Estimates for ideal, clean interfaces

[surrogate r2SCAN+rVV10] Nb2AlC (0001) (P63/mmc)/CaCl2 (100) (Pnnm) junction (remark: this method failed a lab check: work of separation): work of separation = 0.79 J/m²
[surrogate r2SCAN+rVV10] Sr (111) coating on α-cristobalite-structured SiO2 (101) (remark: this method failed a lab check: a work of adhesion's change between two substrates): work of separation = 0.33 J/m²
[surrogate r2SCAN+rVV10] ThGe (100) (Fm-3m)/Pd2B (010) (Pnnm) junction: work of separation = 2.46 J/m²
[surrogate r2SCAN+rVV10] Ta5N6 (0001) (P63/mcm)/TaN (11-20) (P-6m2) junction: work of separation = 3.09 J/m²
[surrogate r2SCAN+rVV10] P4/mbm V3B2(201) on Pm-3m ScAl3(110): work of separation = 3.57 J/m²
[surrogate r2SCAN+rVV10] YIr2 (111) (Fd-3m)/GdAlO3 (110) (Pnma) junction (remark: this method failed a lab check: work of separation): work of separation = 2.23 J/m²
[surrogate r2SCAN+rVV10] V2O5 (001) (P21/m)/SrO (100) (Fm-3m) junction: work of separation = 0.61 J/m²
[surrogate r2SCAN+rVV10] Ce (001) coating on V-terminated SrVO3 (001) (remark: this method has passed no lab check, and failed one on pairs that react): work of separation = 3.12 J/m²
[surrogate r2SCAN+rVV10] Pnma Sr2Ge(001) on Pnma SrCaGe(001): work of separation = 1.44 J/m²
[surrogate r2SCAN+rVV10] P63/mmc Ru(10-10) on R3c BiAlO3(11-20) (remark: this method failed a lab check: work of separation): work of separation = 2.27 J/m²
[surrogate r2SCAN+rVV10] V3B4 (001) (Immm)/ThRh3 (110) (Pm-3m) junction: work of separation = 5.43 J/m²
[surrogate r2SCAN+rVV10] Ta (110) coating on CaO (110) (remark: this method failed a lab check: a work of adhesion's change between two substrates): work of separation = 1.94 J/m²